## CdHgZr [No. 62], (101) face
ML-RPBE results
adsorption energy of Cl by RPBE: -1.75 eV

## HfTiO₃ [No. 148], (0001) face
ML-RPBE results
adsorption energy of CO by RPBE: -1.05 eV

## Pt₂Sn₆Ga₆Mn₅Sr₂ [No. 3], (111̄) face
ML-RPBE results
adsorption energy of H by RPBE: -0.20 eV

## GeBa₄O₅ [No. 119], (1110) face
ML-RPBE results
adsorption energy of S by RPBE: -1.24 eV